crystal  space group  theory  refractive index n (λ = 589 nm)
Ca2 Na3 O11 Sc3 Zn2  Pmmn  ML-r2SCAN shifted to the HSE06 gap  2.07